Source of all values: a machine-learned model estimating the named method's output, not calculations or measurements. Some random noise has been added.

Density functional theory with surrogate r²SCAN+rVV10 puts the relaxed work of adhesion for Pb(001) deposited over 3/4 ML of N on TiO2-terminated SrTiO$_{3}$(001) (remark: this method failed a lab check: a work of adhesion's change between two substrates) at about 0.7 J/m².
Surrogate r²SCAN+rVV10 puts the relaxed separation energy per unit area for an overlayer of Nb(110) on Si-terminated La$_{2}$SiO$_{5}$(010) with 4.0 atoms/nm² of Cr at the buried interface (remark: this method failed a lab check: a work of adhesion's change between two substrates) at 1.4 J/m².
Density functional theory with surrogate DFT (r2SCAN) puts the work of separation for Rh(111) bonded to Li$_{2}$CO$_{3}$(001) with 6.1e14 O atoms per square centimetre in between (remark: not checked against measurements) at 0.2 J/m².
Note that the surrogate r²SCAN+rVV10 relaxed separation work (lower of the values for leaving the impurity on the film or on the substrate) for the interface between Cu$_{3}$Au(111) and IrO$_{2}$(101) containing Al at a dose of 1.1e15 cm^-2 (remark: this method has passed no lab check, and failed one on pairs that react) is 2.9 J/m².
According to surrogate DFT (r2SCAN), the relaxed film-substrate work of separation for the Pb(001)/Mo$_{2}$C(101) stack with B at a coverage of 0.90 ML between the layers (remark: not checked against measurements) equals about 1.37 J/m².
